Calculated results with some random noise added

According to approximate HSE06 hybrid DFT, the complex formed by zirconium-site lanthanum and zirconium-site tantalum in m-zirconium(IV) oxide has a pair binding energy (La$_\text{Zr}$′ + Ta$_\text{Zr}^{×}$ → (La$_\text{Zr}$–Ta$_\text{Zr}$)′, energy released on pairing) of 0.54 eV.
According to approximate HSE06 hybrid DFT, the complex formed by gallium-site beryllium and gallium-site manganese in alpha-gallium mononitride has an acceptor level (0/−1) above E$_{v}$ of 1.37 eV.
At the approximate HSE06 hybrid DFT level, the complex formed by a carbon-on-silicon antisite and silicon-site titanium in 4H-carborundum shows an acceptor level (0/−1) above E$_{v}$ of 3 eV.
At the approximate HSE06 hybrid DFT level, the complex formed by oxygen-site carbon and oxygen-site sulfur in alpha-quartz silicon(IV) oxide (remark: the host may rearrange around C_O–S_O(+2)) shows a pair binding energy (C$_\text{O}^{••}$ + S$_\text{O}^{×}$ → (C$_\text{O}$–S$_\text{O}$)$^{••}$, energy released on pairing) of 2.66 eV.
According to approximate r2SCAN meta-GGA, Ar migration by the interstitial mechanism in MgO (Fm-3m) (rock-salt, charge 0) has a migration barrier for 3D diffusion of 0.59 eV.
According to approximate HSE06 hybrid DFT, the complex formed by zinc-site indium and zinc-site tin in wurtzite zinc monoxide has a pair binding energy (In$_\text{Zn}^{•}$ + Sn$_\text{Zn}^{•}$ + e⁻ → (In$_\text{Zn}$–Sn$_\text{Zn}$)$^{•}$, energy released on pairing) of 0.14 eV.
According to approximate HSE06 hybrid DFT, the complex formed by substitutional germanium and substitutional zinc in c-elemental silicon has a double acceptor level (−1/−2) above E$_{v}$ of 0.94 eV.
According to approximate HSE06 hybrid DFT, the complex formed by oxygen-site chlorine and aluminum-site zinc in α-aluminum(III) oxide (R$\bar{3}$c) (remark: at or just beyond a band edge in HSE06) has a transition level (0/−2) below E$_{c}$ of 0.57 eV.
At the approximate HSE06 hybrid DFT level, C on O's site next to In on Hf's site in monoclinic HfO2 (P21/c) shows a pair binding energy (C$_\text{O}$′′ + In$_\text{Hf}$′ → (C$_\text{O}$–In$_\text{Hf}$)′′′, energy released on pairing) of 0.14 eV.
At the approximate HSE06 hybrid DFT level, Mg on In's site next to Si on In's site in bixbyite In2O3 (Ia-3) (remark: the host may rearrange around Mg_In–Si_In(+2); the host may rearrange around Mg_In(+1)) shows a pair binding energy (Mg$_\text{In}^{•}$ + Si$_\text{In}^{•}$ → (Mg$_\text{In}$–Si$_\text{In}$)$^{••}$, energy released on pairing) of 0.91 eV.
At the approximate HSE06 hybrid DFT level, the complex formed by substitutional silicon and a vacancy in diamond (carbon) shows a donor level (+1/0) above E$_{v}$ of 0.79 eV.
According to approximate HSE06 hybrid DFT, Al on Ga's site next to N on O's site in beta-Ga2O3 (C2/m) (remark: Al_Ga–N_O(+5) may not be converged; the host may rearrange around Al_Ga–N_O(+5)) has a pair binding energy (Al$_\text{Ga}^{×}$ + N$_\text{O}^{••••}$ + h⁺ → (Al$_\text{Ga}$–N$_\text{O}$)$^{•••••}$, energy released on pairing) of 0.22 eV.
At the approximate HSE06 hybrid DFT level, the complex formed by zirconium-site aluminum and oxygen-site carbon in hafnium zirconate (HfZrO$_{4}$) (Pc) (ordered arrangement of the alloy atoms) (remark: the host may rearrange around Al_Zr–C_O(+5); Al_Zr–C_O(+5) may not be converged) shows a transition level (+5/+3) above E$_{v}$ of 2.74 eV.
At the approximate HSE06 hybrid DFT level, the complex formed by silicon-site boron and hafnium-site titanium in hafnium(IV) silicate (HfSiO$_{4}$) (I4$_{1}$/amd) (remark: the host may rearrange around B_Si–Ti_Hf(+1)) shows a donor level (+1/0) above E$_{v}$ of 0.9 eV.
At the approximate HSE06 hybrid DFT level, the complex formed by titanium-site magnesium and an oxygen vacancy in tetragonal strontium titanium trioxide (remark: sensitive to the host's soft mode; the perfect host can distort, which the reference lacks; the host may rearrange around Mg_Ti–v_O(+2)) shows a transition level (+2/0) above E$_{v}$ of 1.02 eV.
At the approximate HSE06 hybrid DFT level, Ge on Si's site next to O on N's site in β-Si3N4 (P63/m) (remark: the host may rearrange around O_N(-1)) shows a pair binding energy (Ge$_\text{Si}^{×}$ + O$_\text{N}$′ → (Ge$_\text{Si}$–O$_\text{N}$)′, energy released on pairing) of 1.9 eV.
At the approximate HSE06 hybrid DFT level, the complex formed by aluminum-site magnesium and aluminum-site silicon in wurtzite aluminium nitride (P6$_{3}$mc) shows a donor level (+1/0) below E$_{c}$ of 6.32 eV.
According to approximate r2SCAN meta-GGA, vacancy-mediated germanium diffusion on the gallium sublattice in zinc-blende gallium monoarsenide (q=-2) has a migration barrier for 3D diffusion of 2.24 eV.
At the approximate HSE06 hybrid DFT level, the complex formed by indium-site tin and a hydrogen interstitial defect in CuAu-type InGaAs$_{2}$ (ordered arrangement of the alloy atoms) shows a pair binding energy (Fermi energy at mid-gap, energy released on pairing) of -0.62 eV.